Properties predicted by machine learning for known or invented materials (not calculations)

* Ba3Rh2Al9 (Immm): ML-r2SCAN plasma energy ħω_p 2.82 eV
* Mg4In3Ga2 (C2/m): ML-r2SCAN plasma energy ħω_p 7.15 eV
* Ti6PtPb (Pmna): ML-r2SCAN, from the Fermi surface mean free-carrier plasma frequency ω_pl 1.97 eV
* BiCrIrSe6 (P4_2nm): ML-r2SCAN+U plasma energy ħω_p 1.21 eV
* Sc12Ga3Pd6Se10 (P-42_1m): ML-r2SCAN plasma energy ħω_p 2.15 eV
* Ta7Ir (I4/mmm): ML-r2SCAN plasma energy ħω_p 5.47 eV
* PdPtCuSn (I-4m2): ML-r2SCAN plasma energy ħω_p 7.03 eV
* AcMgPb (I4/mmm): ML-r2SCAN plasma energy ħω_p 2.19 eV
* BaY5Zn11Ge6 (R-3): ML-r2SCAN plasma energy ħω_p 2.50 eV
* CaPd4AsP2 (P4/mmm): ML-r2SCAN plasma energy ħω_p 4.70 eV
* YPtRh2 (P4/mcc): ML-r2SCAN plasma energy ħω_p 5.32 eV
* DyIr2C2 (I4/mmm): ML-r2SCAN plasma energy ħω_p 4.89 eV
* YAlSi (P-6m2): ML-r2SCAN plasma energy ħω_p 2.51 eV
* Ba2MnNbS6 (R-3m): ML-r2SCAN plasma energy ħω_p 1.44 eV
* Ca2Pt3Ge (R-3m): ML-r2SCAN, from the Fermi surface mean free-carrier plasma frequency ω_pl 5.00 eV
* PtCo5Ga4 (P4/mmm): ML-r2SCAN plasma energy ħω_p 3.82 eV